Estimates, from a fitted model

For each compound: ML-estimated elastic constant c44 [GPa]; ML-estimated highest optical mode frequency [cm⁻¹]; ML-estimated θ_D [kelvins]; ML-estimated total thermal conductivity [W/m·K]
GdZnIn [P63/mmc]: 43, 177, 248, 15
Br₆Te: 5.7, 262, 110, 0.79
BaF₃Rb: 14, 288, 245, 1.9
Mo₅PbSn₂: 74, 280, 309, 10
Se₄SiZn₂ [R-3]: 28, 427, 252, 2.1
AlS: 10, 478, 323, 12
Ni₀.₈₆Cr₀.₁₄: 130, 297, 476, 46
Zr₀.₉₇Si₀.₀₃: 37, 208, 281, 14